Estimates, from a fitted model

# ML-estimated compression modulus [GPa]; ML-estimated atomic volume [Å³]; ML-estimated temperature of fusion [kelvins]; ML-estimated enthalpy of formation from the elements [eV per atom]; ML-estimated shear modulus [gigapascals]
Ge7Pd3 117 17.19 860 -0.30 37
AgBO2 (space group #166) 72 11.85 1100 -1.7 21
GaH3 (space group #167) 9.6 12.80 260 0.18 9
Eu0.5Ba4.5As3 33.6 36.6 1500 -1.2 17
Cs2O0.6S0.4 16.2 36.8 770 -1.2 6.1
Nb6Zn7 162 15.69 1600 -0.19 80
Sn7Si 52 29.9 550 0.01 23
Li2K4Si6O15 53 13.90 1200 -2.9 33
FeGdSi3 118 16.02 1600 -0.56 72
KDyO2 86 16.14 2200 -3.1 55
Li2Ge 36.8 15.51 1100 -0.35 29
RhV7Mg9O28 107 11.59 1500 -2.7 55
Zr2Y2O7 167 13.08 2500 -3.8 90
Zn2.55Hg0.45N2 134 12.27 1300 0.03 53
FeSb4Te7 33.1 30.1 840 -0.14 19
Ti3Co 129 15.25 1400 -0.23 38